# Machine-learning estimates for possibly hypothetical materials (not calculations)

At the ML-r2SCAN level, rhombohedral Sc₇CoCl₁₂ (R3̄, rhombohedral) shows a G of 19.8 GPa. At the ML-r2SCAN level, amorphous Cu63Si37 oxide (remark: a learned potential made the glass) shows a static k value of 8.2. According to ML-r2SCAN+U+rVV10, monoclinic CrCoCl₆ (C2/c, monoclinic) has a formation energy per atom of -1.09 eV/atom. At the ML-PBE0 level, monoclinic chromium(III) metaphosphate (Cc, monoclinic) shows a total (electronic + ionic) dielectric constant of 5.62. At the ML-r2SCAN level, monoclinic Zn₂Pd₂Hf (C2/c, monoclinic) shows a bulk modulus of 146 GPa. According to ML-r2SCAN0, orthorhombic Ho₃Pm₄LaF₂₄ (Ibam, orthorhombic) has an electronic part of the relative permittivity (ε_el) of 2.28. According to ML-r2SCAN+rVV10, Fm-3m NdSe(100) on F-43m ScPtSb(110) (remark: this method failed a lab check) has an ideal work of separation (W_sep) of 1.36 J/m². According to ML-HSE06, a-Y₀.₅Si₀.₄₅Ti₀.₀₅O₁.₅N₀.₁₆₇ (remark: a learned potential made the glass) has an estimated E_g including tail states of 4.29 eV. At the ML-r2SCANh level, BiIn2Se4 (P-4m2) shows a total (electronic + ionic) dielectric constant of 16.2. According to ML-r2SCAN+rVV10, Nb₂O₅(100) with a Sr(111) overlayer (remark: this method failed a lab check) has a separation work of 2.29 J/m². At the ML-r2SCAN level, a (010)-oriented orthorhombic AlPd₄Ni surface (Cmmm, orthorhombic) shows an electron work function of 4.74 eV. According to ML-r2SCAN, a (001)-oriented tetragonal Be₂SrP₂ surface (I4/mcm, tetragonal) has an ionization potential (IP) of 1.69 eV.